Estimates, from a fitted model

Each compound, then its ML-estimated volume per atom [Å³]
Zn2GeS4 = 21.1
Na2BaSn = 33.5
Y3TiSb5 = 24.8
La0.08Ca0.92MnO3 = 10.57
Na2MnNb4O12 = 11.78
PRh3 = 13.32
EuBaB5O10 = 11.33
Sc6S5O = 16.29
Li2NdNb2O7 [I4/mmm, #139] = 11.89
CaGaSbAs2O7 = 14.98
FeLi3I2O8 = 12.51
Pr3Ge2ClO8 = 15.14
Ba2NaRb3Se5 = 34.7
Cs2ZrGe3O8.96N0.04 = 16.42
YO3 = 11.84
ZnMo0.96W0.04N2 = 10.07
DyN2P2 = 14.00
RbFeAg2F6 = 15.33
Co7S6I2O18 = 14.66
AlAsH4NO4Cl = 11.67
Mn2RuSbO6 = 11.03
NdBiTeSeO = 25.3
H6PbC6I4O3 = 18.29
Pb3AgI3O3F3 = 21.1